Estimated by a model fitted to DFT

Calculations on the cubic LaRu$_2$(100)/tetragonal Si$_3$Ge(112) [diamond structure (110)] interface with ML-predicted r2SCAN+rVV10 (remark: this method failed a lab check: work of separation) yield a work of separation per unit area of 3.21 J m⁻². Calculations on P3121 BiPO4(10-10) on Fm-3m Rb2O(100) with ML-predicted r2SCAN+rVV10 yield a work of separation per unit area of 0.67 J m⁻². Calculations on the cubic Na$_2$Se(110)/cubic RbCl(100) interface with ML-predicted r2SCAN+rVV10 yield a work of separation per unit area of 0.39 J m⁻². Calculations on the tetragonal HfH$_2$(101)/face-centered cubic Au(111) interface with ML-predicted r2SCAN+rVV10 yield a work of separation per unit area of 2.26 J m⁻². Calculations on the trigonal BaZnO$_2$(0001)/hexagonal K$_3$As(10-10) interface with ML-predicted r2SCAN+rVV10 yield a work of separation per unit area of 0.86 J m⁻². Calculations on the cubic LaMg(111)/hexagonal V$_2$AlC(0001) interface with ML-predicted r2SCAN+rVV10 yield a work of separation per unit area of 2.81 J m⁻². Calculations on Pd(001)/CoSi$_2$(110) with ML-predicted r2SCAN+rVV10 (remark: this method has passed no lab check, and failed one on pairs that react) yield an interface separation energy of 4.22 J m⁻². Calculations on I4/m Ti5Se4(110) on P-3m1 ZrTe2(0001) with ML-predicted r2SCAN+rVV10 yield a work of separation per unit area of 0.52 J m⁻². With ML-predicted r2SCAN+rVV10, we obtain for barium hexafluorostannate (112̄0) on PrCuS₂(001) a work of separation per unit area of 0.59 J m⁻². With ML-predicted r2SCAN+rVV10, we obtain for the rhombohedral Ni$_3$Se$_2$(10-11)/tetragonal W$_2$B(211) interface a work of separation per unit area of 2.65 J m⁻². Calculations on the trigonal MgBr$_2$(0001)/cubic GaN(110) interface with ML-predicted r2SCAN+rVV10 yield a work of separation per unit area of 0.3 J m⁻². With ML-predicted r2SCAN+rVV10, we obtain for the tetragonal LuPO$_4$(110)/cubic BeS(110) interface a work of separation per unit area of 1.31 J m⁻². With ML-predicted r2SCAN+rVV10, we obtain for the hexagonal YB$_2$(10-11)/tetragonal RuIn$_3$(001) interface (remark: this method failed a lab check: work of separation) a work of separation per unit area of 2.08 J m⁻². Calculations on F-43m BeS(110) on F-43m Li2AgSb(110) with ML-predicted r2SCAN+rVV10 yield a work of separation per unit area of 0.55 J m⁻². With ML-predicted r2SCAN+rVV10, we obtain for the cubic SrTl(110)/tetragonal Y$_2$BiO$_2$(103) interface a work of separation per unit area of 1.13 J m⁻². Calculations on the tetragonal CuAu(110)/monoclinic NbSb$_2$(001) interface with ML-predicted r2SCAN+rVV10 yield a work of separation per unit area of 2.58 J m⁻². With ML-predicted r2SCAN+rVV10, we obtain for Immm V3B4(001) on Fm-3m Ca(100) a work of separation per unit area of 1.69 J m⁻². With ML-predicted r2SCAN+rVV10, we obtain for the rutile-type RuO$_2$(110)/hexagonal LiPd(0001) interface a work of separation per unit area of 3.47 J m⁻². With ML-predicted r2SCAN+rVV10, we obtain for the orthorhombic Sr$_2$Ta$_2$O$_7$(010)/cubic BP(110) interface a work of separation per unit area of 0.39 J m⁻². Calculations on the hexagonal Ta$_2$GaC(0001)/tetragonal Ba$_2$CaWO$_6$(101) interface with ML-predicted r2SCAN+rVV10 (remark: this method failed a lab check: work of separation) yield a work of separation per unit area of 0.97 J m⁻². Calculations on the rhombohedral Ni$_3$S$_2$(10-11)/cubic CsPbBr$_3$(110) interface with ML-predicted r2SCAN+rVV10 (remark: this method failed a lab check: work of separation) yield a work of separation per unit area of 0.38 J m⁻². With ML-predicted r2SCAN+rVV10, we obtain for the orthorhombic PdGe(101)/face-centered cubic Pt(111) interface a work of separation per unit area of 3.57 J m⁻². Calculations on P-6m2 TaN(11-20) on Pnma ZrPtGe(101) with ML-predicted r2SCAN+rVV10 yield a work of separation per unit area of 3.13 J m⁻². With ML-predicted r2SCAN+rVV10, we obtain for the hexagonal close-packed Lu(0001)/TaN(11-20) [P-62m] interface a work of separation per unit area of 4.1 J m⁻². Calculations on the tetragonal SrGa$_4$(101)/tetragonal WSi$_2$(101) interface with ML-predicted r2SCAN+rVV10 yield a work of separation per unit area of 2.34 J m⁻². With ML-predicted r2SCAN+rVV10, we obtain for the hexagonal CdSe(0001)B/hexagonal BN(0001) interface a work of separation per unit area of 0.28 J m⁻². With ML-predicted r2SCAN+rVV10, we obtain for Fm-3m HoTe(100) on I-4 ZnAl2Te4(100) (remark: this method failed a lab check: work of separation) a work of separation per unit area of 0.49 J m⁻². Calculations on the tetragonal WB(112)/orthorhombic ThS$_2$(100) interface with ML-predicted r2SCAN+rVV10 (remark: this method failed a lab check: work of separation) yield a work of separation per unit area of 1.61 J m⁻². With ML-predicted r2SCAN+rVV10, we obtain for Fm-3m NaCl(100) on F-43m InAs(100) a work of separation per unit area of 0.25 J m⁻². With ML-predicted r2SCAN+rVV10, we obtain for the rhombohedral LiRhO$_2$(10-14)/rhombohedral InSe(0001) interface a work of separation per unit area of 0.56 J m⁻². With ML-predicted r2SCAN+rVV10, we obtain for the hexagonal NbSe$_2$(0001)/cubic antiperovskite Na$_3$OCl(100) interface (remark: this method failed a lab check: work of separation) a work of separation per unit area of 0.57 J m⁻². Calculations on the D0a Cu$_3$Al(001)/L21 Co$_2$FeSi(110) interface with ML-predicted r2SCAN+rVV10 yield a work of separation per unit area of 3.34 J m⁻².